Machine-learning estimates, not calculations

estimated hybrid DFT (HSE06) run on ferroelectric orthorhombic hafnia, bromine-strontium pair (Br_O–Sr_Hf) finished: binding energy (positive if they attract) (Br_O(+1) + Sr_Hf(0) → Br_O–Sr_Hf(+1)) = 1.06 eV